Machine-learning estimates, not calculations

- bcc Li (110)/cubic BaNbO$_{3}$ (111): ML-predicted r2SCAN+rVV10 interface separation energy 1.39 J/m^2
- Im-3m K(100) on Pnma SrH2(100): ML-predicted r2SCAN+rVV10 (remark: this method failed a lab check: work of separation) interface separation energy 0.28 J/m^2
- cubic TmAu (111)/tetragonal TaAs (001): ML-predicted r2SCAN+rVV10 interface separation energy 3.03 J/m^2
- orthorhombic V$_{6}$Si$_{5}$ (011)/tetragonal MnPd (110): ML-predicted r2SCAN+rVV10 interface separation energy 3.42 J/m^2
- hexagonal NiSb (0001)/trigonal Ti$_{2}$O (01$\bar{1}$1): ML-predicted r2SCAN+rVV10 interface separation energy 3.14 J/m^2
- Fd-3m ZrMo2(110) on F-43m ScNiSb(110): ML-predicted r2SCAN+rVV10 (remark: this method failed a lab check: work of separation) interface separation energy 3.02 J/m^2
- trigonal GaPO$_{4}$ (10$\bar{1}$0)/tetragonal ZnF$_{2}$ (100): ML-predicted r2SCAN+rVV10 interface separation energy 0.85 J/m^2
- tetragonal MoO$_{2}$ (101)/trigonal TiSe$_{2}$ (0001): ML-predicted r2SCAN+rVV10 interface separation energy 0.66 J/m^2
- tetragonal Ir$_{3}$Si (110)/cubic ZrRu (110): ML-predicted r2SCAN+rVV10 interface separation energy 5.62 J/m^2
- bcc Nb (110)/monoclinic V$_{2}$O$_{5}$ (001): ML-predicted r2SCAN+rVV10 (remark: this method failed a lab check: work of separation) interface separation energy 4.01 J/m^2
- monoclinic Pt$_{5}$Se$_{4}$ (001)/rhombohedral NaTmS$_{2}$ (10$\bar{1}$4): ML-predicted r2SCAN+rVV10 (remark: this method failed a lab check: work of separation) interface separation energy 0.8 J/m^2
- hexagonal YB$_{2}$ (11$\bar{2}$0)/cubic LaMg (111): ML-predicted r2SCAN+rVV10 interface separation energy 2.57 J/m^2
- Ba (110) on an In$_{2}$O$_{3}$ (01$\bar{1}$2) (corundum type) substrate: ML-predicted r2SCAN+rVV10 (remark: this method failed a lab check: a work of adhesion's change between two substrates) work of interfacial separation per unit area 2.56 J/m^2
- hexagonal Ta$_{2}$GaC (0001)/C15 MgCu$_{2}$ (110): ML-predicted r2SCAN+rVV10 interface separation energy 3.93 J/m^2
- orthorhombic BaTiO$_{3}$ (010)/loellingite FeAs$_{2}$ (010): ML-predicted r2SCAN+rVV10 interface separation energy 0.55 J/m^2
- monoclinic TaS$_{3}$ (10$\bar{2}$)/hexagonal GaN (10$\bar{1}$0): ML-predicted r2SCAN+rVV10 (remark: this method failed a lab check: work of separation) interface separation energy 0.71 J/m^2
- Pnma IrSi(010) on P63/mmc Ru(10-10): ML-predicted r2SCAN+rVV10 interface separation energy 4.53 J/m^2
- body-centered tetragonal In (101)/hexagonal NbN (10$\bar{1}$2): ML-predicted r2SCAN+rVV10 interface separation energy 2.6 J/m^2
- trigonal NiTe$_{2}$ (0001)/oP$_{10}$-CrB$_{4}$ (100): ML-predicted r2SCAN+rVV10 interface separation energy 2.34 J/m^2
- cubic CeO$_{2}$ (110)/tetragonal BaAu$_{2}$O$_{4}$ (112): ML-predicted r2SCAN+rVV10 interface separation energy 1.7 J/m^2
- cubic Nb$_{3}$Sn (110)/orthorhombic Sr$_{3}$GeO (100): ML-predicted r2SCAN+rVV10 (remark: this method failed a lab check: work of separation) interface separation energy 1.9 J/m^2
- orthorhombic PtGe$_{2}$ (010)/L10 NbIr (101): ML-predicted r2SCAN+rVV10 interface separation energy 3.09 J/m^2
- 1T-PtTe$_{2}$ (0001)/hexagonal LaSeF (0001): ML-predicted r2SCAN+rVV10 (remark: this method failed a lab check: work of separation) interface separation energy 0.54 J/m^2
- β-Mo$_{2}$N (100)/hexagonal SrAgP (10$\bar{1}$0): ML-predicted r2SCAN+rVV10 (remark: this method failed a lab check: work of separation) interface separation energy 1.55 J/m^2
- Ir (111) on a FeB-type ZrSi (210) substrate: ML-predicted r2SCAN+rVV10 (remark: this method has passed no lab check, and failed one on pairs that react) work of interfacial separation per unit area 4.27 J/m^2
- Im-3m Fe(110) on R-3c Ga2O3(10-11): ML-predicted r2SCAN+rVV10 (remark: this method failed a lab check: work of separation) interface separation energy 2.33 J/m^2
- tetragonal Bi$_{2}$O$_{2}$Se (112)/orthorhombic CaBr$_{2}$ (100): ML-predicted r2SCAN+rVV10 interface separation energy 0.22 J/m^2
- rock-salt NdS (100)/rhombohedral PdCoO$_{2}$ (01$\bar{1}$5): ML-predicted r2SCAN+rVV10 interface separation energy 2.81 J/m^2
- Cmcm Hf3AlN(001) on P-4m2 AlInAs2(112) [zincblende (110)]: ML-predicted r2SCAN+rVV10 (remark: this method failed a lab check: work of separation) interface separation energy 2.08 J/m^2
- monoclinic SrGa$_{4}$O$_{7}$ (100)/rock-salt NiO (100): ML-predicted r2SCAN+rVV10 interface separation energy 2.12 J/m^2
- fcc Au (100)/half-Heusler YPtSb (100): ML-predicted r2SCAN+rVV10 (remark: this method failed a lab check: work of separation) interface separation energy 2.28 J/m^2
- tetragonal FePt (100)/tetragonal ZnGeAs$_{2}$ (110): ML-predicted r2SCAN+rVV10 (remark: this method failed a lab check: work of separation) interface separation energy 2.32 J/m^2